| Compound | Theory | Remark | Ec − EF at the interface [eV] |
|---|---|---|---|
| Ti5Se4 (100) contact to AlGaAs2 (100) [zincblende (110)] | ML-r2SCAN+rVV10 with HSE06 band edges | this method failed a lab check | 0.91 |
| AuZn (110) contact to AlSb (110) | ML-r2SCAN+rVV10 with HSE06 band edges | this method failed a lab check | 0.98 |
| Cu (111) contact to La2Zr2O7 (110) | ML-r2SCAN+rVV10 with HSE06 band edges | this method failed a lab check | 2.16 |
| WC (10-10) contact to Ho2O2Se (01-11) | ML-r2SCAN+rVV10 with HSE06 band edges | this method failed a lab check; 4f levels left out | 1.69 |
| Ti (0001) contact to Ba3GeO (010) | ML-r2SCAN+rVV10 with HSE06 band edges | this method failed a lab check | 0.53 |
| P4/mmm TiAlN2(001) [rock salt (100)] on F-43m ZnS(110) | ML-r2SCAN+rVV10 with HSE06 band edges | this method failed a lab check | 0.84 |
| Fm-3m Pd(100) on Fddd Sc2Se3(001) | ML-r2SCAN+rVV10 with HSE06 band edges | this method failed a lab check | 0.42 |
| Al (111) contact to TiPtGe (110) | ML-r2SCAN+rVV10 with HSE06 band edges | this method failed a lab check | 0.84 |